Surrogate-model predictions

formula; method; remark; work of separation (WoS) [J m⁻²]
Ir (001) on a ZnAl2O4 (001) substrate; estimated r2SCAN+rVV10; this method failed a lab check: a work of adhesion's change between two substrates; 1.24